Surrogate-model predictions

With estimated HSE06, we obtain for an extra, interstitial O atom beside a Re atom occupying a Hf site in monoclinic HfO2 (remark: shallow levels aren't counted) a -2/-3 thermodynamic level below the CBM of 0.43 eV.

Calculations on a complex of a Fe atom occupying an Al site and an O_i interstitial in α-Al2O3 in R-3c with ML-estimated HSE06 (remark: shallow levels aren't counted) yield a transition level below conduction band (0/-1) of 4.22 eV.

Calculations on substitutional lanthanum on the zirconium sublattice next to a S_O substitution in monoclinic ZrO2 in P21/c with ML-predicted HSE06 (remark: shallow levels aren't counted) yield a depth of the +3/+1 level below the CBM of 3.61 eV.

Calculations on one Au atom in place of a host C atom with substitutional Mg on the Si site as its nearest neighbour in zinc-blende SiC with ML-predicted HSE06 (remark: shallow levels aren't counted) yield a depth of the +2/+1 level below the CBM of 2.16 eV.